Properties predicted by machine learning for real and hypothetical materials (not calculations):

At the ML-DFT-r2SCAN level, amorphous Sc48Si43Sr9 oxide (remark: a learned potential made the glass) shows a formation energy of -3.3 eV/atom.